Surrogate-model predictions

We ran ML-estimated r²SCAN+rVV10 on Rb$_2$P$_3$ (001) covered by molybdenum (110) (remark: this method failed a lab check: work of separation) and found that its work of separation is 0.47 J/m².